Machine-learning estimates, not calculations

With ML-estimated r2SCAN+rVV10, we obtain for a film of Sr$_3$Ti$_2$O$_7$(001) on LiAlSi(100) a work of separation of 1.46 J/m². Calculations on Co(0001) bonded to KBr(001) (rock salt type) with ML-estimated r2SCAN+rVV10 (remark: this method failed a lab check: a work of adhesion's change between two substrates) yield a work of separation of 0.42 J/m². Calculations on a film of LaBi(100) on Mo$_3$Si(110) with ML-estimated r2SCAN+rVV10 yield a work of separation of 2.19 J/m². Calculations on a film of Hf(0001) on Ta$_2$N(0001) with ML-estimated r2SCAN+rVV10 yield a work of separation of 6.06 J/m². Calculations on Sr(001) bonded to CoSi(110) (FeSi type) with ML-estimated r2SCAN+rVV10 (remark: this method has passed no lab check, and failed one on pairs that react) yield a work of separation of 1.94 J/m². With ML-estimated r2SCAN+rVV10, we obtain for a film of FePt(001) on AlF$_3$(11$\bar{2}$0) (remark: this method failed a lab check: work of separation) a work of separation of 0.71 J/m². With ML-estimated r2SCAN+rVV10, we obtain for a film of Zr$_2$Ni(110) on Sc$_2$Si$_2$O$_7$(110) (remark: this method failed a lab check: work of separation) a work of separation of 1.77 J/m². With ML-estimated r2SCAN+rVV10, we obtain for a film of PbS(100) on BiSe$_2$(100) a work of separation of 0.59 J/m². Calculations on a film of Cd(0001) on CaTiO$_3$(010) with ML-estimated r2SCAN+rVV10 (remark: this method failed a lab check: work of separation) yield a work of separation of 0.59 J/m². Calculations on P21/c MoO2(10-1) on F-43m ZrCoBi(110) with ML-estimated r2SCAN+rVV10 (remark: this method failed a lab check: work of separation) yield a work of separation of 2.05 J/m². Calculations on a film of Ta$_2$Se$_3$(10$\bar{1}$) on SrF$_2$(110) with ML-estimated r2SCAN+rVV10 (remark: this method failed a lab check: work of separation) yield a work of separation of 0.29 J/m². Calculations on a film of ThRh$_3$(111) on fcc Co(111) with ML-estimated r2SCAN+rVV10 yield a work of separation of 3.75 J/m². Calculations on Fd-3m LaMg2(111) on P63/mmc GaS(0001) with ML-estimated r2SCAN+rVV10 (remark: this method failed a lab check: work of separation) yield a work of separation of 0.75 J/m². Calculations on a film of hexagonal Co(10$\bar{1}$0) on hexagonal MoS$_2$(0001) with ML-estimated r2SCAN+rVV10 (remark: this method failed a lab check: work of separation) yield a work of separation of 1.15 J/m². Calculations on Sb(0001) bonded to BaF$_2$(110) (fluorite type) with ML-estimated r2SCAN+rVV10 (remark: this method failed a lab check: a work of adhesion's change between two substrates) yield a work of separation of 0.2 J/m². With ML-estimated r2SCAN+rVV10, we obtain for a film of Cu$_3$Sn(001) on BaH$_2$(100) (remark: this method failed a lab check: work of separation) a work of separation of 1 J/m².